A fitted model's guesses for materials that may not exist.

According to ML-r²SCAN, the TlAs(10$\bar{1}$0) surface [P6$_3$mc] has a work function of 4.63 eV.

At the ML-r²SCAN level, amorphous Al27As21Ge6Sb46 (remark: a learned potential made the glass) shows a static dielectric constant of 21.0.

According to ML-r2SCAN with HSE06 band edges, the point defect Zr$_{\mathrm{Be}}$ in Ag$_2$BeSnS$_4$ [I$\bar{4}$] (remark: further charges may be stable) has a transition level above valence band (0/-1) of 2.09 eV.

According to ML-PBEsol, rutile RhO$_2$ has a resistivity at 300 K of 11.3 μΩ cm.

At the ML-r2SCAN+rVV10 level, amorphous Na84Ge16 oxide (remark: a learned potential made the glass) shows a formation energy of -1.84 eV/atom.

According to ML-r2SCAN+rVV10 with HSE06 band edges, the SnSe(010) [Cmcm]/BiAlO$_3$(11$\bar{2}$0) [R3c] interface has a valence offset (film less substrate) of 2.93 eV.

At the ML-r2SCAN+rVV10 with HSE06 band edges level, the InGaP$_2$(112) [P$\bar{4}$m2] [zincblende (110)]/CaHI(001) [P4/nmm] interface, fit 2 shows a valence offset (film less substrate) of 1.31 eV.

At the ML-r²SCAN level, NaCaMnH$_6$ [F$\bar{4}$3m] shows an electron effective mass of 3.9 m_e.

At the ML-r²SCAN level, BaY$_2$Nb$_6$F$_{20}$ [C2/c] shows an electronic permittivity by r2SCAN of 3.09.

According to ML-r2SCAN+rVV10, C$_2$H$_6$O$_6$P$_2$Pu [P2$_1$/c] has an electron effective mass of 28 m_e.

At the ML-r²SCAN level, Li2ZnPdTe6 [R3] shows an estimated band gap of 0.08 eV.

At the ML-r2SCAN+rVV10 level, Cd$_3$TlCl [P2$_1$/m] shows an estimated band gap of 0.00 eV.